# Properties predicted by machine learning for materials that may not exist (not first-principles results)

## 41GeO₂-30HfO₂-19ZnO-10TeO₂ glass (mol%)
ML-r2SCAN+rVV10 results
remark: a learned potential made the glass
formation energy: -2.29 eV per atom

## CaTaReO7 (R-3)
ML-r²SCAN results
incompressibility: 32.1 GPa

## monoclinic NbCa₅N₅ (Cm)
ML-HSE06 results
predicted energy band gap: 2.09 eV

## AgAsSe3 (C2/m)
ML-HSE06 results
predicted energy band gap: 0.34 eV

## Bi₂O₂Se(103) [I4/mmm]/GeTe(112̄0) [R3m] interface
ML-r2SCAN+rVV10 results
remark: this method failed a lab check
separation work: 0.62 J/m2

## triclinic Cr₃Mg₂O₈ (P1̄)
ML-r2SCAN+U results
hole effective mass mp*: 3.3 m₀

## 46La₂O₃-54SnO₂ glass (mol%)
ML-r2SCAN with HSE06's shift results
remark: a learned potential made the glass; this method failed a lab check
predicted optical band gap Eg from the Tauc plot: 4.01 eV

## crystalline Hf3TaN4 on amorphous HfSiO4
ML-r²SCAN results
remark: a learned potential made the glass
rigid work of separation: 0.74 J/m2

## amorphous Al64Zr23Hf9Sr4 oxynitride with 11% N
ML-r2SCAN with HSE06's shift results
remark: a learned potential made the glass; this method failed a lab check
predicted optical band gap Eg from the Tauc plot: 4.58 eV

## NaTa₀.₇₅Nb₀.₂₅O₃/KTaO₃ heterojunction, strained to SrTiO₃ (001)
an ML model of a dielectric-dependent hybrid + spin-orbit coupling results
remark: this method failed a lab check
ΔEv (first layer relative to the second layer): -0.01 eV

## Ga₂₅Sb₇Se₄₅Te₂₃ glass
ML-r2SCAN with HSE06's shift results
remark: a learned potential made the glass; this method failed a lab check
predicted optical band gap Eg from the Tauc plot: 1.04 eV

## GeO₂(100) [P4₂/mnm]/YAlO₃(110) [Pnma] interface
ML-r2SCAN+rVV10 results
remark: this method failed a lab check
separation work: 1.94 J/m2

## orthorhombic La₂BaTe₄ (Cmcm)
ML-r2SCAN+rVV10 results
hole effective mass mp*: 0.94 m₀

## orthorhombic magnesium orthotellurate (Pna2₁)
ML-HSE06 results
predicted energy band gap: 5.03 eV

## Si₀.₅₉Al₀.₄₁O₀.₉₅₄N₀.₅₆ glass
an ML model of a learned potential results
ρ: 2.77 g/cc

## Hf2Nb11B9C5 (Cmcm)
ML-r²SCAN results
E_form: -0.84 eV per atom

## rhombohedral PtMgBa₂ (R3m), (112̄0) surface plane
ML-r²SCAN results
specific surface energy: 0.40 J/m2

## hexagonal SbAl₂ (P6₃/mmc), neutral vacant Al site, Al-rich
ML-r²SCAN results
defect formation enthalpy ΔHf: 0.07 eV

## Si₀.₅₅Mg₀.₄₅O₀.₈₀₈N₀.₄₉₅ glass
ML-r²SCAN results
remark: a learned potential made the glass
predicted energy gap including band tails: 3.21 eV

## InAs₀.₆₈₇₅P₀.₃₁₂₅/In₀.₆₈₇₅Al₀.₃₁₂₅As₀.₈₁₂₅Sb₀.₁₈₇₅ heterojunction, strained to InP (110)
ML-HSE06 + spin-orbit coupling results
remark: this method failed a lab check
ΔEv (first layer relative to the second layer): -0.20 eV

## Ir(111) on Y2Si2O7(110) (thortveitite structure)
ML-r2SCAN+rVV10 results
remark: this method failed a lab check
ideal work of separation (W_sep): 1.14 J/m2

## La(111) [Fm3̄m]/BaO₂H₂(101̄) [P2₁/c] interface
ML-r2SCAN+rVV10 results
remark: this method failed a lab check
separation work: 0.95 J/m2

## bcc hafnium metal, Ga at infinite dilution
ML-r²SCAN results
solution energy relative to the elemental solute: -0.62 eV

## β-In0.25Ga1.75O3/β-In0.5Ga1.5O3 on β-Al0.75Ga1.25O3(−201)
an ML model of a dielectric-dependent hybrid + spin-orbit coupling results
remark: this method failed a lab check
ΔEv (first layer relative to the second layer): -0.19 eV

## cubic indium metal (Fm3̄m), Ni at infinite dilution
ML-r²SCAN results
solution energy relative to the elemental solute: 0.85 eV

## Si0.5Ge0.5/Si0.9375Ge0.0625 on Si0.5Ge0.5(001)
ML-HSE06 + spin-orbit coupling results
remark: this method failed a lab check
ΔEc (second layer relative to the first layer): -0.40 eV

## tetragonal W₇Sc (P4/mmm), (112) surface plane
ML-r²SCAN results
work function: 4.63 eV

## AlAs₀.₃₁₂₅P₀.₆₈₇₅/Al₀.₄₃₇₅Ga₀.₅₆₂₅As heterojunction, strained to GaAs₀.₄₃₇₅P₀.₅₆₂₅ (001)
ML-HSE06 + spin-orbit coupling results
remark: this method failed a lab check
ΔEc (second layer relative to the first layer): 0.48 eV

## tetragonal Mg₃Ni₂ (P4/m)
ML-r²SCAN results
incompressibility: 83 GPa

## Y3Ga2Te (C2/m), neutral Te vacancy, Te-rich
ML-r2SCAN+rVV10 results
defect formation enthalpy ΔHf: 4.27 eV

## orthorhombic Ru₇V₄LuO₂₄ (Pba2), (100) surface plane
ML-r²SCAN results
work function: 5.69 eV

## tetragonal GaMg₆Cu₂ (P4₂/mnm), (100) surface plane
ML-r²SCAN results
work function: 3.70 eV